Values estimated by a neural network:

Sc2Sn2O7 (#12)
functional: ML-r2SCAN
ion-clamped dielectric constant: 3.69

melt-quenched amorphous 65.1SiO2·16.3Y2O3·18.6GeO2
functional: ML-r2SCAN
remark: a learned potential made the glass
dielectric constant κ (static): 7.8